Surrogate-model predictions

| Compound | Symmetry | Case | Theory | Remark | Result |
|---|---|---|---|---|---|
| alpha-aluminium oxide | R-3c | Li_i–Zr_Al | ML-estimated DFT-HSE06 | shallow levels aren't counted | (2+/1+) double donor level below the conduction band 2.58 eV |
| monoclinic hafnium dioxide | - | Ni_Hf–Ni_Hf | ML-predicted DFT-HSE06 | shallow levels aren't counted | (1−/2−) double acceptor level below the conduction band 4.01 eV |